Neural-network predictions for real and hypothetical materials (not first-principles results).

| Crystal | Functional | Remark | Estimated bandgap energy with band tails included [eV] |
|---|---|---|---|
| glassy 63.9SiO2–26.5Al2O3–9.5Y2O3 (mol%) | ML-HSE | a learned potential made the glass | 5.7 |